Machine-learning estimates for real and hypothetical materials

ML-r2SCAN predicts that an Al3Si/amorphous Al2O3 stack, with 4.5 interfacial O atoms per nm² (remark: a learned potential made the glass; this method failed a lab check) has an effective work function of the metal on the dielectric of 3.57 eV.

ML-r2SCAN predicts that Sc3Si2Te (Pmmn) has a bulk modulus B_0 of 79 GPa.

ML-r2SCAN predicts that a dilute Sn impurity in β-tungsten has an E_sol relative to the pure solute element of 1.64 eV.

ML-r2SCAN predicts that V2SiO4 (Fd-3m) (at 300 K) has an isotopically pure κ_ph of 42 W m⁻¹ K⁻¹.

ML-r2SCAN+rVV10 gives a-W14.2La7.4B6.8Zr2.5O69 (remark: a learned potential made the glass) a ρ of 5.50 g/cm3.

ML-r2SCAN predicts that Li2AlCu6Si5Rh2 (Fm-3m) has a room-temperature resistivity of 14.7 μΩ cm.

ML-r2SCAN+rVV10 predicts that a HfN(100) contact to 1L-HfS2 has an unrelaxed work of separation W_sep of 1.98 J m⁻².

ML-HSE06 gives TiS4 (010) (C2/c) (from the bulk band edges) a VBM depth below vacuum of 5.48 eV.